Estimated by a model fitted to DFT

compound  method  remark  work of separation [J/m^2]
WC(11-20) grown on TiAl3(001)  estimated r2SCAN+rVV10  -  4.41
CuAl2(101) grown on Ca3BiN(100)  estimated r2SCAN+rVV10  this method failed a lab check: work of separation  1.7
anti-CdI2-structured Ta2C(01−12)–Ir(111) interface  estimated r2SCAN+rVV10  this method has passed no lab check, and failed one on pairs that react  4.77
Pm-3m TbZn(111) on Fm-3m Pb(110)  estimated r2SCAN+rVV10  -  1.98